Estimated by a model fitted to DFT

1. hexagonal VP(10-10)/hexagonal Zn(0001) junction: estimated r²SCAN+rVV10 interface separation energy 1.4 J m⁻²
2. hexagonal WN(10-10)/hexagonal CuI(10-10) junction: estimated r²SCAN+rVV10 (remark: this method failed a lab check: work of separation) interface separation energy 0.7 J m⁻²
3. hexagonal NbN(10-10)/orthorhombic NiSb$_{2}$(101) junction: estimated r²SCAN+rVV10 interface separation energy 0.9 J m⁻²
4. Fdd2 Sr3P4(110) on Fm-3m AgBr(100): estimated r²SCAN+rVV10 interface separation energy 1.2 J m⁻²
5. Ba(110) on SnO(001) (litharge structure): estimated r²SCAN+rVV10 (remark: this method failed a lab check: a work of adhesion's change between two substrates) work of interfacial separation per unit area 0.5 J m⁻²
6. orthorhombic ScSi(010)/cubic MnSe(100) junction: estimated r²SCAN+rVV10 (remark: this method failed a lab check: work of separation) interface separation energy 1.9 J m⁻²
7. P63/mmc Ru(10-11) on Pm-3m MgAg(110): estimated r²SCAN+rVV10 interface separation energy 3.2 J m⁻²
8. cubic NaBr(110)/tetragonal LaCuOSe(102) junction: estimated r²SCAN+rVV10 interface separation energy 0.6 J m⁻²
9. monoclinic Co$_{2}$Al$_{9}$(001)/tetragonal CuInTe$_{2}$(001) junction: estimated r²SCAN+rVV10 (remark: this method failed a lab check: work of separation) interface separation energy 1.8 J m⁻²
10. RbLaS2 (10-11)/SnS (100) junction: estimated r²SCAN+rVV10 interface separation energy 0.3 J m⁻²
11. orthorhombic FeB(210)/cubic Al(110) junction: estimated r²SCAN+rVV10 interface separation energy 2.4 J m⁻²
12. orthorhombic TiB(001)/orthorhombic CuSe$_{2}$(010) junction: estimated r²SCAN+rVV10 interface separation energy 3.3 J m⁻²